Properties predicted by machine learning for possibly hypothetical materials (not first-principles results):

With ML-r2SCAN with HSE06 band edges, we obtain for the N_Te defect in MgZnHg4Te6 in Cc (remark: further charges may be stable) a (0/-) acceptor level above the valence band of 0.02 eV. With ML-DD-RSH-CAM, we obtain for Tl on Pb's site in BaPbF6 in R-3 (remark: further charges may be stable) a (0/-) acceptor level above the valence band of 4.24 eV.